Estimates for ideal, clean interfaces

Compound, Functional, Remark, Work of separation [J/m²]
tetragonal ZnCN2(110) on cubic ZnSe(110), ML-r2SCAN+rVV10, -, 0.4
orthorhombic LaRh(010) on trigonal Ti2O(01-11), ML-r2SCAN+rVV10, -, 2.06
Pm-3m TmTl(100) on Pm-3n V3Si(100), ML-r2SCAN+rVV10, -, 3.07
cubic Mo3Si(100) on cubic LiTl(100), ML-r2SCAN+rVV10, -, 2.42
P63/mmc V2GaC(0001) on Pm-3m BaSnO3(100), ML-r2SCAN+rVV10, this method failed a lab check: work of separation, 3.56
hexagonal V2AlC(0001) on orthorhombic Ag3Sn(001), ML-r2SCAN+rVV10, -, 3.45
rhombohedral Ni3Se2(11-20) on cubic GaSb(110), ML-r2SCAN+rVV10, this method failed a lab check: work of separation, 1.9
cubic LiTl(100) on hexagonal Ti3Se4(10-10), ML-r2SCAN+rVV10, -, 1.29
Fm-3m Au(110) on Pm-3m ScPt3(111), ML-r2SCAN+rVV10, -, 2.84
Al(001) on TiB(101) (FeB structure), ML-r2SCAN+rVV10, "this method has passed no lab check, and failed one on pairs that react", 3.31
Pm-3m ScAl3(110) on F-43m BN(110), ML-r2SCAN+rVV10, this method failed a lab check: work of separation, 1.42
P213 FeSi(100) on I4/mmm Ba2ZrO4(001), ML-r2SCAN+rVV10, -, 1.98
trigonal CaZn2As2(0001) on cubic ZnSe(111)A, ML-r2SCAN+rVV10, -, 0.83
orthorhombic HfSi2(010) on tetragonal HfO2(100), ML-r2SCAN+rVV10, this method failed a lab check: work of separation, 1.91
orthorhombic Na2PtO2(010) on trigonal SnS2(0001), ML-r2SCAN+rVV10, -, 0.65
cubic HgPo(110) on rhombohedral KErS2(10-14), ML-r2SCAN+rVV10, this method failed a lab check: work of separation, 0.61
trigonal BaMg2Sb2(10-11) on trigonal SrMg2N2(0001), ML-r2SCAN+rVV10, -, 0.75
cubic NdPt2(110) on hexagonal ZnO(11-20), ML-r2SCAN+rVV10, this method failed a lab check: work of separation, 2.28
orthorhombic SrNbO3(100) on orthorhombic LaLuO3(001), ML-r2SCAN+rVV10, this method failed a lab check: work of separation, 2.85
Pnma Ca2SiO4(100) on I-42m Cu2ZnGeS4(001), ML-r2SCAN+rVV10, -, 0.72
rhombohedral Ni3C(10-14) on cubic Mo(100), ML-r2SCAN+rVV10, -, 5.06
cubic TiC(100) on tetragonal Cu2CdSnTe4(001), ML-r2SCAN+rVV10, this method failed a lab check: work of separation, 1.08
tetragonal V3B2(100) on tetragonal V8N(100), ML-r2SCAN+rVV10, -, 6.11
cubic CoSi2(110) on trigonal CaCd2P2(0001), ML-r2SCAN+rVV10, this method failed a lab check: work of separation, 1.32